Surrogate-model predictions

BiOF (001) (P4/nmm) grown on ZnP2 (001) (P43212)
functional: ML-estimated r2SCAN+rVV10
work of separation: 0.4 J/m²

R-3m CdCN2(11-20) on P21/m HfSe3(001)
functional: ML-estimated r2SCAN+rVV10
work of separation: 0.4 J/m²

Ga (111) (Cmce) grown on K2Se3 (100) (Cmc21)
functional: ML-estimated r2SCAN+rVV10
remark: this method failed a lab check: work of separation
work of separation: 0.9 J/m²

HgCdO2 (100) (C2/m) grown on SiC (110) (F-43m)
functional: ML-estimated r2SCAN+rVV10
work of separation: 2.4 J/m²

Be (0001)–Nb2C (01−12) interface
functional: ML-estimated r2SCAN+rVV10
remark: this method has passed no lab check, and failed one on pairs that react
work of separation: 3.2 J/m²

Pd2Si (0001) (P-62m) grown on Co (0001) (P63/mmc)
functional: ML-estimated r2SCAN+rVV10
work of separation: 3.5 J/m²

PtAl (100) (P213) grown on SrPd2 (100) (Fd-3m)
functional: ML-estimated r2SCAN+rVV10
work of separation: 2.4 J/m²

Pnma YF3(010) on P-3m1 Tm2O2S(01-11)
functional: ML-estimated r2SCAN+rVV10
work of separation: 0.7 J/m²

RuO2 (110) (P42/mnm) grown on BaSe3 (100) (P-421m)
functional: ML-estimated r2SCAN+rVV10
remark: this method failed a lab check: work of separation
work of separation: 0.9 J/m²

Zn (0001)–Ni2B (101) interface
functional: ML-estimated r2SCAN+rVV10
remark: this method has passed no lab check, and failed one on pairs that react
work of separation: 3.1 J/m²

CuAl (001) (C2/m) grown on Ni3Sn4 (001) (C2/m)
functional: ML-estimated r2SCAN+rVV10
work of separation: 2.9 J/m²

BaMg2As2 (10-11) (P-3m1) grown on BaTiO3 (100) (P4mm)
functional: ML-estimated r2SCAN+rVV10
work of separation: 1 J/m²

Ca3VN3 (100) (Cmcm) grown on Ca4Sb2O (001) (I4/mmm)
functional: ML-estimated r2SCAN+rVV10
work of separation: 0.9 J/m²

F-43m BAs(111)B on P63/mmc YSF(0001)
functional: ML-estimated r2SCAN+rVV10
work of separation: 0.5 J/m²

CaF2 (111) (Fm-3m) grown on CaMg2As2 (0001) (P-3m1)
functional: ML-estimated r2SCAN+rVV10
work of separation: 0.5 J/m²

TaB2 (10-12) (P6/mmm) grown on BaGeF6 (10-10) (R-3m)
functional: ML-estimated r2SCAN+rVV10
remark: this method failed a lab check: work of separation
work of separation: 0.9 J/m²